Estimated by a model fitted to DFT

HfO2 (space group Pca21), N on O's site next to interstitial Fe by ML-HSE06 → binding energy (positive if they attract) (Fermi level at mid-gap) 0.82 eV
4H-carborundum, Pd–Ti complex (Pd<sub>Si</sub>–Ti<sub>Si</sub>) by ML-HSE06 → binding energy (positive if they attract) (Pd_Si(-2) + Ti_Si(0) → Pd_Si–Ti_Si(-2)) 0.17 eV